# Approximate values from a learned model (not simulated directly)

Calculations on Fm-3m MgS(100) grown on P-31m SrSb2O6(10-11) with ML-r2SCAN+rVV10 with HSE06 band edges yield a band offset CBM(MgS) − CBM(SrSb2O6) of 1.3 eV.
Calculations on P63/mmc GaS(0001) grown on P42/nmc HgI2(001) with ML-r2SCAN+rVV10 with HSE06 band edges yield a band offset CBM(GaS) − CBM(HgI2) of 0.8 eV.
With ML-r2SCAN+rVV10 with HSE06 band edges, we obtain for Pnma YF3(010) grown on F-43m CdSe(110) a band offset CBM(YF3) − CBM(CdSe) of 4.2 eV.
Calculations on I4/mmm Ba2SnO4(001) on P4mm BaTiO3(110) with ML-r2SCAN+rVV10 with HSE06 band edges yield a band offset CBM(Ba2SnO4) − CBM(BaTiO3) of 2.3 eV.